1. lanthanum oxysulfide (01$\bar{1}$1) covered by cubic lanthanum aluminate (100): ML-r2SCAN+rVV10 with HSE06 band edges VBM of LaAlO$_3$ relative to La$_2$O$_2$S -0.88 eV
2. gallium arsenide (110) covered by lanthanum scandate (001): ML-r2SCAN+rVV10 with HSE06 band edges VBM of LaScO$_3$ relative to GaAs -3.13 eV
3. I41/amd TiO2(101) on P42/mnm MgH2(101): ML-r2SCAN+rVV10 with HSE06 band edges VBM of TiO$_2$ relative to MgH$_2$ -1.37 eV
4. I-42m Cu2HgGeS4(110) on F-43m BeS(110): ML-r2SCAN+rVV10 with HSE06 band edges VBM of Cu$_2$HgGeS$_4$ relative to BeS 1.10 eV